Neural-network predictions for materials that may not exist (not simulated directly)

ML-r²SCAN with HSE06 band edges run on PtGa2 contact on ZnS(110) (remark: this method failed a lab check) finished: n-type barrier height = 1.6 eV
ML-r²SCAN with HSE06 band edges run on IrGa contact on Si(111), with As segregation (remark: this method failed a lab check) finished: n-type barrier height = 0.5 eV
ML-r²SCAN with HSE06 band edges run on NiGa on Si(001) (remark: this method failed a lab check) finished: n-type barrier height = 0.5 eV
ML-r²SCAN with HSE06 band edges run on Ti3Cu4 contact on GaN(10-10) (remark: this method failed a lab check) finished: n-type barrier height = 0.6 eV
ML-r²SCAN with HSE06 band edges run on HfMo2 contact on O-terminated diamond(100) (remark: this method failed a lab check) finished: n-type barrier height = 3.3 eV
ML-r²SCAN with HSE06 band edges run on PtSn4 contact on Cd2SeTe(110) (remark: this method failed a lab check) finished: n-type barrier height = 0.0 eV
ML-r²SCAN with HSE06 band edges run on ReB2 on 3C-SiC(001) (remark: this method failed a lab check) finished: n-type barrier height = 0.3 eV
ML-r²SCAN with HSE06 band edges run on YPt2 on AlGaN2(000-1) (remark: this method failed a lab check) finished: n-type barrier height = 1.4 eV
ML-r²SCAN with HSE06 band edges run on PtBi on H-terminated diamond(110) (remark: this method failed a lab check) finished: n-type barrier height = 4.9 eV
ML-r²SCAN with HSE06 band edges run on NbIr contact on AlN(0001) (remark: this method failed a lab check) finished: n-type barrier height = 2.9 eV
ML-r²SCAN with HSE06 band edges run on Hf2Au contact on β-Ga2O3(-201) (remark: this method failed a lab check) finished: n-type barrier height = -0.3 eV
ML-r²SCAN with HSE06 band edges run on ScZn contact on InGaP2(001) (remark: this method failed a lab check) finished: n-type barrier height = 0.6 eV
ML-r²SCAN with HSE06 band edges run on PdZn contact on ZnTe(110) (remark: this method failed a lab check) finished: n-type barrier height = 1.1 eV
ML-r²SCAN with HSE06 band edges run on AuSb2 contact on Si(100), with S segregation (remark: this method failed a lab check) finished: n-type barrier height = 0.4 eV
ML-r²SCAN with HSE06 band edges run on Pd5In3 contact on β-Ga2O3(001) (remark: this method failed a lab check) finished: n-type barrier height = 1.1 eV
ML-r²SCAN with HSE06 band edges run on ZrBi contact on β-Ga2O3(100) (remark: this method failed a lab check) finished: n-type barrier height = 0.0 eV
ML-r²SCAN with HSE06 band edges run on Ag3Sn contact on H-terminated diamond(100) (remark: this method failed a lab check) finished: n-type barrier height = 4.9 eV
ML-r²SCAN with HSE06 band edges run on ZrOs2 contact on Ge(100) (remark: this method failed a lab check) finished: n-type barrier height = 0.4 eV
ML-r²SCAN with HSE06 band edges run on Co3B on GaN(10-10) (remark: this method failed a lab check) finished: n-type barrier height = 1.0 eV
ML-r²SCAN with HSE06 band edges run on Hf5Si3 contact on diamond(100) (remark: this method failed a lab check) finished: n-type barrier height = 4.0 eV
ML-r²SCAN with HSE06 band edges run on OsO2 contact on Si(100), with O segregation (remark: this method failed a lab check) finished: n-type barrier height = 0.5 eV
ML-r²SCAN with HSE06 band edges run on MnCoSi on ZnO(000-1) (remark: this method failed a lab check) finished: n-type barrier height = -0.1 eV
ML-r²SCAN with HSE06 band edges run on Sc5Si3 contact on Si(111), with Ga segregation (remark: this method failed a lab check) finished: n-type barrier height = 0.3 eV
ML-r²SCAN with HSE06 band edges run on HfOs on Ge(001) (remark: this method failed a lab check) finished: n-type barrier height = 0.4 eV
ML-r²SCAN with HSE06 band edges run on CuSe2 on AlSb(110) (remark: this method failed a lab check) finished: n-type barrier height = 1.0 eV
ML-r²SCAN with HSE06 band edges run on Hf5Si3 contact on AlP(001) (remark: this method failed a lab check) finished: n-type barrier height = 0.5 eV
ML-r²SCAN with HSE06 band edges run on NiB on GaN(000-1) (remark: this method failed a lab check) finished: n-type barrier height = 0.5 eV
ML-r²SCAN with HSE06 band edges run on PdBi2 contact on Si(111), with Se segregation (remark: this method failed a lab check) finished: n-type barrier height = 0.5 eV
ML-r²SCAN with HSE06 band edges run on YSe contact on In2AsP(110) (remark: this method failed a lab check) finished: n-type barrier height = -0.1 eV
ML-r²SCAN with HSE06 band edges run on Ta2Si contact on SiGe(110) (remark: this method failed a lab check) finished: n-type barrier height = 0.6 eV
ML-r²SCAN with HSE06 band edges run on Mo3Os contact on CdSe(000-1) (remark: this method failed a lab check) finished: n-type barrier height = 0.2 eV
ML-r²SCAN with HSE06 band edges run on YPb3 contact on Si(100) (remark: this method failed a lab check) finished: n-type barrier height = 0.2 eV